| crystal | space group | functional | effective mass of holes [m0] |
|---|---|---|---|
| triclinic KSbSeS | P1 | ML-r²SCAN+rVV10 | 1.1 |
| tetragonal TlSn2Cl5 | I4/mcm | ML-r²SCAN+rVV10 | 1.9 |